Within ML-r²SCAN with HSE06 band edges, a Li_Be center in As₄Be₂SiSn [No. 82] (remark: further charges may be stable) is found to have an ε(0/−1) − E_v of 0.03 eV. A P_S center in ClGeS [No. 14] was studied in ML-r²SCAN with HSE06 band edges (remark: further charges may be stable), where its ε(0/−1) − E_v equals 1.57 eV. A Br_O center in MgO₄Se [No. 63] was studied in ML-r²SCAN with HSE06 band edges (remark: further charges may be stable), where its ε(0/−1) − E_v equals 3.16 eV. Within ML-r²SCAN+rVV10 with HSE06 band edges, a Mg_Zn center in CdTe₂Zn [No. 122] (remark: further charges may be stable) is found to have an ε(0/−1) − E_v of 2.25 eV. Si on Al's site in BaSr2AlO4F [I4/mcm] was studied in ML-HSE06 (remark: further charges may be stable), where its ε(0/−1) − E_v equals 5.74 eV. Within ML-r²SCAN with HSE06 band edges, N on S's site in Ag2MgSiSe3S [Cm] (remark: further charges may be stable) is found to have an ε(0/−1) − E_v of 0.28 eV. Interstitial Sb in Li3SbO3 [I-43m] was studied in ML-HSE06 (remark: further charges may be stable), where its ε(0/−1) − E_v equals 2.84 eV. Within ML-r²SCAN with HSE06 band edges, a P_S center in Ga₅Hg₃P₃S₃Se₂ [No. 14] (remark: further charges may be stable) is found to have an ε(0/−1) − E_v of 0.33 eV. Within ML-r²SCAN+rVV10 with HSE06 band edges, F on S's site in GeSeS [P21/c] (remark: further charges may be stable) is found to have an ε(0/−1) − E_v of 1.43 eV. A N_S center in Al₂S₄Zn [No. 227] was studied in ML-r²SCAN with HSE06 band edges (remark: further charges may be stable), where its ε(0/−1) − E_v equals 0.52 eV. A Cs_Ca center in orthorhombic Ca₂Sn was studied in ML-HSE06 (remark: further charges may be stable), where its ε(0/−1) − E_v equals 0.00 eV. Within ML-r²SCAN with HSE06 band edges, a Li_Ca center in ilmenite-type CaO₃Sn (remark: further charges may be stable) is found to have an ε(0/−1) − E_v of 1.25 eV.